Machine-learning estimates, not calculations

[ML-predicted DFT-HSE06] monoclinic hafnium oxide [P2_1/c, no. 14], interstitial Na atom neighboring a substitutional Ta impurity at the Hf site: E_bind (positive if bound) for (Ta_Hf-Na_i)^• from Ta_Hf^× + Na_i^• = 0.19 eV
[estimated DFT-HSE06] diamond cubic silicon, interstitial Cr atom neighboring substitutional Sb: E_bind (positive if bound) for p-type limit, EF = Ev = -0.36 eV
[ML-estimated DFT-HSE06] wurtzite GaN [P63mc], Nb on Ga's site next to a vacancy of N: E_bind (positive if bound) for (Nb_Ga-V_N)^× from Nb_Ga^× + V_N^× = 1.87 eV
[ML-DFT-HSE06] alpha-quartz silica [P3_221, no. 154], interstitial vanadium atom neighboring a substitutional Na impurity at the Si site: E_bind (positive if bound) for (Na_Si-vanadium_i)′′ from Na_Si′′′ + vanadium_i^• = 3.56 eV